- In2TeSe4 [I4/m], N on Te's site: an ML model of the study of a defect (r2SCAN+rVV10, against HSE06's band edges) (remark: further charges may be stable) defect formation energy at mid-gap under the most favorable growth conditions 3.43 eV
- SrCO₃(101) [Pnma] covered by Sn(110) [I4₁/amd]: ML-r2SCAN+rVV10 with HSE06 band edges (remark: this method failed a lab check) ΦBn 3.15 eV
- BeO [Fm-3m, No. 225], O diffusion via vacancies, ion charge: -2, path: the easiest: ML-HSE06 on a learned potential's paths activation barrier for hopping 2.04 eV
- Mg₄Mn₃CdTe₈ [P4/ncc, No. 130]: ML-DFT-r2SCAN bulk modulus B 39.0 GPa
- Ta₃Ti₆Mn₃Si₃Ni₃Ge₄ (102) surface [P1, No. 1]: ML-RPBE RPBE adsorption energy of N -1.96 eV
- Co2Pd4GaSi5 [Pmn21], neutral Co vacancy, Co-rich: ML-DFT-r2SCAN formation energy E_f 1.73 eV
- a-Ge₀.₄₇Te₀.₃₅Lu₀.₁₈: ML-r2SCAN+rVV10 (remark: a learned potential made the glass) formation energy per atom (E_form) -0.31 eV per atom
- Cs₃NaW₆(CN)₆S₈ [Pmna, No. 53]: ML-DFT-r2SCAN hole effective mass mp* 3.5 m0
- K₃Mn₂SrF₉ [P-3m1, No. 164]: ML-r2SCAN+U hole effective mass mp* 18.6 m0
- MnFeSi [Pnma, No. 62]: ML-DFT-PBEsol room-temperature resistivity 59 μΩ cm
- LaNi on amorphous ZrO2: ML-DFT-r2SCAN (remark: a learned potential made the glass; this method failed a lab check) eWF 3.57 eV
- AlGaSb2 [P-4m2]: ML-r2SCANh formation energy per atom -0.26 eV per atom